Neural-network predictions (not calculations):

Crystal	Space group	System	Theory	Lattice thermal diffusivity [mm²/s]
RbYGeSe$_{4}$	P2$_{1}$	evaluated at temperature T = 300 K	ML-r2SCAN+rVV10	0.6
cesium lutetium zinc sulfide (CsLuZnS$_{3}$)	Cmcm	evaluated at temperature T = 300 K	ML-r²SCAN	1.6
bismuth palladium oxide (Bi$_{2}$PdO$_{4}$)	P4/ncc	evaluated at temperature T = 300 K	ML-r²SCAN	2.4
TlIn2AlF6	P312	at 300 K	ML-r²SCAN	0.37
Ba7CaSn2O22	P1	at 300 K	ML-r²SCAN	0.5
C$_{16}$H$_{16}$N$_{2}$O$_{10}$Zn	P1	evaluated at temperature T = 300 K	ML-r²SCAN	0.8
Dy6Lu2ScSb3S18	P-1	at 300 K	ML-r2SCAN+rVV10	0.8
Ca7Se5S5	P-1	at 300 K	ML-r2SCAN+rVV10	1.8
Ca$_{2}$SnB$_{2}$O$_{7}$	P$\bar{4}$2$_{1}$m	evaluated at temperature T = 300 K	ML-r²SCAN	1.5
AlAsW$_{2}$O$_{8}$	P2/c	evaluated at temperature T = 300 K	ML-r2SCAN+U	1.8
Cu$_{2}$CdSnSeS$_{3}$	Cm	evaluated at temperature T = 300 K	ML-r²SCAN	2.9
magnesium iron indium nitride (Mg3FeInN4)	P-1	at 300 K	ML-r²SCAN	4
Cs$_{2}$SCl$_{6}$	Fm$\bar{3}$m	evaluated at temperature T = 300 K	ML-r2SCAN+rVV10	0.7
HfMg$_{2}$CuSiO$_{7}$	P2$_{1}$2$_{1}$2$_{1}$	evaluated at temperature T = 300 K	ML-r²SCAN	1.4
Li2MgSiTe4	I-42m	at 300 K	ML-r2SCAN+rVV10	3.6
GdNbO$_{4}$ (gadolinium niobate)	Pnc2	evaluated at temperature T = 300 K	ML-r²SCAN	1.8